Estimated by a model fitted to DFT

## 3C-SiC, B_C substitution paired with zinc in place of one silicon atom
estimated HSE06 results
binding energy (positive if they attract) (Fermi level at the conduction band's bottom): -0.86 eV